Estimates, from a fitted model

# ML-estimated bulk modulus K [GPa]; ML-estimated shear modulus [GPa]; ML-estimated highest phonon frequency [cm⁻¹]
AuGeSn 90, 27, 190
BBrSe 12, 6.9, 970
Sb7Si3 43, 23, 330
molybdenum monocarbide (MoC) (P-6m2) 360, 250, 620
Ga4O8Sn 160, 74, 810
Ru0.85Ti0.15O2 260, 90, 770
Ga2ScTe3 (C2/m) 33, 20, 280
Hf2AlB 140, 100, 630
BaGa2Nd2O7 140, 73, 700
Ti2GaSi (P63/mmc) 120, 75, 430
B7ClO13S3 33, 22, 1500
F10K4Mn3 60, 28, 430
Ca2Sb2Sr 33, 19, 190
SiNH12C3 8, 4.5, 3100
germanium(II) chloride (GeCl2) 19, 9, 310
ClFeO4 32, 20, 1100
SmCuO3 160, 71, 600
KRu4W12 270, 110, 290
YV3IrO10 100, 43, 920
BaPt3S4 75, 20, 380
I6PbRb4 10, 5.4, 110
In2SrGa2O7 130, 46, 760
NaO8Te2Y (P2/c) 100, 45, 790
Sn0.95In0.05 49, 16, 140
BaSe0.6Te0.4 37, 21, 130
La2O7Pt2 180, 68, 660
K2Li4Co2O5 57, 24, 720
K7P4 21, 10, 330
Al6As 75, 36, 370
BaNi2O6Si 110, 52, 870
CuMgO2 130, 80, 580
Sr0.275Ba0.225TaO3 150, 80, 920